Machine-learning estimates, not calculations

We ran surrogate DFT-r2SCAN on migration of the B$_\text{Ga}$–V$_\text{Ga}$ pair in zincblende GaP in F$\bar{4}$3m (3- charge state) and found that its migration barrier is 2.34 eV. When migration of the Cl$_\text{Si}$–V$_\text{Si}$ pair in 4H-SiC in P6$_3$mc (1- charge state) is calculated with ML-DFT-r2SCAN, the migration barrier is 4.78 eV. We ran surrogate DFT-HSE06 on Br migration by the interstitial mechanism in Cu2O in Pn-3m (cuprite, charge -1) and found that its migration barrier is 0.29 eV. When migration of the Y$_\text{Hf}$–V$_\text{Hf}$ pair in polar orthorhombic HfO$_2$ in Pca2$_1$ (5- charge state) is calculated with ML-DFT-HSE06, the migration barrier is 2.81 eV.